Surrogate-model predictions

{"compound": "LaRh(010)/V3B2(110) stack", "method": "surrogate r2SCAN+rVV10", "ideal work of separation (W_sep) [J m-2]": 2.86}
{"compound": "ZrTe(10-11)/SrSn(010) stack", "method": "surrogate r2SCAN+rVV10", "ideal work of separation (W_sep) [J m-2]": 1.37}
{"compound": "P-6m2 WC(11-20) on Pnma NdRhO3(001)", "method": "surrogate r2SCAN+rVV10", "remark": "this method failed a lab check: work of separation", "ideal work of separation (W_sep) [J m-2]": 3.36}
{"compound": "MoP(0001)/CuPN2(110) stack", "method": "surrogate r2SCAN+rVV10", "remark": "this method failed a lab check: work of separation", "ideal work of separation (W_sep) [J m-2]": 3.42}